# ML estimates

When a-Si0.71Hf0.16Na0.07B0.06O1.865 is calculated with ML-r²SCAN+rVV10 (remark: a learned potential made the glass), the Young's modulus is 64 GPa.
When amorphous Ca66N34 at 2.443 g/cm³ is calculated with ML-r²SCAN+rVV10 (remark: a learned potential made the glass), the Young's modulus is 50.3 GPa.
We ran ML-r²SCAN+rVV10 on a-Sn0.77Ga0.11Si0.06K0.06O1.855 (remark: a learned potential made the glass) and found that its Young's modulus is 113 GPa.
When a-Zr0.79Ga0.21O1.895 is calculated with ML-r²SCAN+rVV10 (remark: a learned potential made the glass), the Young's modulus is 136 GPa.
We ran ML-r²SCAN+rVV10 on a-Al0.78Si0.16Ti0.06O1.61 (remark: a learned potential made the glass) and found that its Young's modulus is 140 GPa.
We ran ML-r²SCAN+rVV10 on a-Zr0.52Al0.26Zn0.22O1.65 (remark: a learned potential made the glass) and found that its Young's modulus is 133 GPa.
When a-H0.78N0.18B0.04 (2.525 g/cc) is calculated with ML-r²SCAN+rVV10 (remark: a learned potential made the glass), the Young's modulus is 289 GPa.
When a-Al0.58Lu0.34Ge0.08O1.54 is calculated with ML-r²SCAN+rVV10 (remark: a learned potential made the glass), the Young's modulus is 127 GPa.
We ran ML-r²SCAN+rVV10 on a-Si0.42Zr0.32P0.26O2.13 (remark: a learned potential made the glass) and found that its Young's modulus is 68 GPa.
When a-Ge3Se65Si28Te4 is calculated with ML-r²SCAN+rVV10 (remark: a learned potential made the glass), the Young's modulus is 12.4 GPa.
When a-Ge21Se40Sn10Te29 is calculated with ML-r²SCAN+rVV10 (remark: a learned potential made the glass), the Young's modulus is 19.7 GPa.
When amorphous Ga24Ge17Se59 is calculated with ML-r²SCAN+rVV10 (remark: a learned potential made the glass), the Young's modulus is 30.4 GPa.
We ran ML-r²SCAN+rVV10 on a-Si0.28B0.72 (2.282 g/cc) (remark: a learned potential made the glass) and found that its Young's modulus is 197 GPa.
When a-Al0.61Hf0.39OxNy (N/(N+O) = 0.06) is calculated with ML-r²SCAN+rVV10 (remark: a learned potential made the glass), the Young's modulus is 159 GPa.
We ran ML-r²SCAN+rVV10 on a-La0.51Te0.37Ga0.1Ti0.02O1.695 (remark: a learned potential made the glass) and found that its Young's modulus is 57 GPa.
We ran ML-r²SCAN+rVV10 on a-Al0.75Zr0.25OxNy (N/(N+O) = 0.25) (remark: a learned potential made the glass) and found that its Young's modulus is 163 GPa.